Surrogate-model predictions

According to ML-estimated r2SCAN+rVV10, Fm-3m Cu(110) on R-3m RbErO2(0001) (remark: this method failed a lab check: work of separation) has an interface separation energy of 0.38 J/m².

According to ML-estimated r2SCAN+rVV10, an Ir3Si(001)/ZrS(001) stack has an interface separation energy of 3.57 J/m².

At the ML-estimated r2SCAN+rVV10 level, a tetragonal YSi2(001)/NbSi2(0001) stack shows an interface separation energy of 2.62 J/m².

At the ML-estimated r2SCAN+rVV10 level, a NiAl(110)/Ca3WO6(010) stack (remark: this method failed a lab check: work of separation) shows an interface separation energy of 1.37 J/m².

At the ML-estimated r2SCAN+rVV10 level, a ZrPtGe(001)/InGaO3(10-10) stack (remark: this method failed a lab check: work of separation) shows an interface separation energy of 1.99 J/m².

At the ML-estimated r2SCAN+rVV10 level, Cmce Ga(100) on R-3m MoB2(10-14) shows an interface separation energy of 2.17 J/m².

According to ML-estimated r2SCAN+rVV10, a Cu(111)/Zr(10-11) stack has an interface separation energy of 3.61 J/m².

At the ML-estimated r2SCAN+rVV10 level, a Cu2GeS3(010)/rhombohedral LaAlO3(11-20) stack shows an interface separation energy of 1.16 J/m².

According to ML-estimated r2SCAN+rVV10, a CoPt(001)/Sb2Te3(0001) stack (remark: this method failed a lab check: work of separation) has an interface separation energy of 2.23 J/m².

At the ML-estimated r2SCAN+rVV10 level, a TiSe2(0001)/Sr3P2O8(01-12) stack (remark: this method failed a lab check: work of separation) shows an interface separation energy of 0.28 J/m².

At the ML-estimated r2SCAN+rVV10 level, a TaRu(101)/BeO(10-10) stack (remark: this method failed a lab check: work of separation) shows an interface separation energy of 1.58 J/m².

At the ML-estimated r2SCAN+rVV10 level, Pm-3m TmMg(100) on Fm-3m TiN(100) shows an interface separation energy of 2.1 J/m².

At the ML-estimated r2SCAN+rVV10 level, a RuAl(110)/Ba2Bi2O5(011) stack (remark: this method failed a lab check: work of separation) shows an interface separation energy of 1.4 J/m².

At the ML-estimated r2SCAN+rVV10 level, Fd-3m NdPt2(110) on Pnma GdGaO3(001) (remark: this method failed a lab check: work of separation) shows an interface separation energy of 2.11 J/m².

According to ML-estimated r2SCAN+rVV10, a ScPt(111)/ZrTe5(010) stack has an interface separation energy of 1.54 J/m².

At the ML-estimated r2SCAN+rVV10 level, a Sn(100)/Cu2HgSiTe4(110) stack (remark: this method failed a lab check: work of separation) shows an interface separation energy of 0.66 J/m².